Surrogate-model predictions

c-BN, complex of F at a N site and Ti replacing a B atom | estimated HSE06 | binding energy for F_N(-2) + Ti_B(-1) → F_N–Ti_B(-3) 3.18 eV
HfSiO4 (I41/amd), Ga_Si-N_O complex | ML-estimated HSE06 (remark: shallow levels aren't counted) | -1/-2 thermodynamic level (from VBM) 3.45 eV
β-Si3N4, B on Si's site next to Zr on Si's site | estimated HSE06 | energy lowering upon pairing, B_Si(0) + Zr_Si(0) → B_Si–Zr_Si(0) 0.45 eV
cubic Y2O3 (Ia-3), P on Y's site next to Ta on Y's site | ML-HSE06 (remark: shallow levels aren't counted) | transition level below conduction band (+4/+2) 2.4 eV
rutile TiO2, Ge-on-Ti substitution in the first coordination shell of substitutional Sn on the Ti site | estimated HSE06 | neutral-state association energy -0.09 eV
rutile SnO2 (P42/mnm), Ga on the Sn sublattice with one Cu atom in place of a host Sn atom as its nearest neighbour | ML-HSE06 | binding energy (positive if they attract) (Fermi level at the conduction band's bottom) -1.03 eV
zinc-blende BAs, complex of Ag on the B site and a Fe interstitial | estimated HSE06 (remark: shallow levels aren't counted) | charge transition level (-1/-2) below the conduction band minimum 0.05 eV
rutile GeO2, B on the Ge sublattice next to In occupying one Ge site | ML-HSE06 | binding energy (positive if they attract) (B_Ge(-1) + In_Ge(-1) → B_Ge–In_Ge(-2)) -0.09 eV
bixbyite In2O3 (Ia-3), K-on-In substitution and the O_i defect on neighbouring sites | ML-HSE06 | E_B (neutral) 2.23 eV
CaF2 (Fm-3m), single As atom replacing F and the Ag_Ca substitutional defect side by side | ML-HSE06 | energy gain upon Ag_Ca(-1) + As_F(+3) → Ag_Ca–As_F(+2) 2.92 eV
wurtzite GaN, interstitial Cl beside a Ca_Ga substitution | ML-estimated HSE06 | binding energy (positive if they attract) (Ca_Ga(0) + Cl_i(+1) → Ca_Ga–Cl_i(+1)) 0.8 eV
monoclinic ZrO2, 1NN complex of C on the O sublattice with a single W atom replacing Zr | ML-estimated HSE06 (remark: shallow levels aren't counted) | transition level for -1/-2 relative to the VBM 4.67 eV
HfZrO4 (Pc), Ta atom occupying a Hf site paired with a Fe interstitial, an ordered alloy | ML-HSE06 | binding energy (positive if they attract) (Ta_Hf(+1) + Fe_i(+2) → Ta_Hf–Fe_i(+3)) -0.09 eV
SiC, +1 state of Bi interstitial, 3C | estimated r2SCAN | migration barrier 2.46 eV
baddeleyite-type HfO2, As occupying one Hf site as a nearest neighbour of La on the Hf sublattice | estimated HSE06 | association energy for As_Hf(+1) + La_Hf(0) → As_Hf–La_Hf(+1) 0.81 eV
CoSi2, Ag substituting Si and migrating via a Si vacancy, fluorite-type | ML-predicted r2SCAN | hopping barrier for long-range diffusion 1.86 eV
La2O3 (P-3m1), Co migration by the interstitial mechanism, hexagonal, charge +3 | ML-estimated r2SCAN | migration barrier 1.4 eV
β-Ga2O3, complex of the Ge_Ga substitutional defect and the Si-on-O substitution at nearest-neighbour separation | surrogate HSE06 (remark: shallow levels aren't counted) | transition level above valence band (+6/+5) 0.38 eV
Al2O3, interstitially diffusing Si, q = -2, θ-phase | ML-r2SCAN | kinetic barrier to long-range diffusion 0.91 eV
zinc-blende GaAs (F-43m), complex of Al at a site normally held by Ga and the Mn interstitial at nearest-neighbour separation | ML-estimated HSE06 | binding energy evaluated at mid-gap 0.13 eV
wurtzite AlN (P63mc), complex of a single Se atom replacing N and the C_i defect at nearest-neighbour separation | ML-predicted HSE06 | fixed-charge binding energy (q = +5) -1.94 eV
sphalerite ZnTe, nearest-neighbour pair of Te on the Zn sublattice and a single Be interstitial | ML-predicted HSE06 (remark: shallow levels aren't counted) | +1/-1 level, VBM-referenced 1.67 eV
C, substitutional Nb on the C sublattice diffusing with a C vacancy [-2], diamond-cubic | ML-HSE06 | migration energy 8.43 eV
CdTe, Co_i in charge state +3, zinc-blende | surrogate HSE06 | long-range migration barrier 0.83 eV
NiSi, B on the Ni site paired with a Ni vacancy, orthorhombic | ML-r2SCAN | rate-limiting migration barrier 2.01 eV
ZrSiO4 (I41/amd), single Hf atom replacing Si directly beside a single Li interstitial | surrogate HSE06 (remark: shallow levels aren't counted) | transition level above valence band (+1/-1) 5.65 eV
crystalline InGaZnO4, with Ga and Zn ordered in rows, nearest-neighbor pair of an extra, interstitial nitrogen atom and lutetium on the gallium site | ML-predicted HSE06 | binding energy at E_F = the valence band's top 0.04 eV
wurtzite ZnO, Sr on the Zn site paired with a Zn vacancy carrying total charge -2 | estimated HSE06 | migration barrier 1.51 eV
α-quartz SiO2 (P3221), carbon on the silicon site next to a carbon interstitial | ML-HSE06 | binding energy of the complex formed via C_Si(0) + C_i(0) → C_Si–C_i(0) 2.35 eV
Si (Fd-3m), Ti_Si–V_Si complex with charge -2, diamond-cubic | ML-predicted r2SCAN | rate-limiting migration barrier 1.81 eV
Sc2O3 (Ia-3), Sb migration by the interstitial mechanism, bixbyite, charge +3 | ML-r2SCAN | migration barrier 1.74 eV
bulk 2H-MoS2, Ca_Mo-Ta_Mo pair | estimated HSE06 (remark: shallow levels aren't counted) | (-1/-2) level measured from the valence band maximum 0.72 eV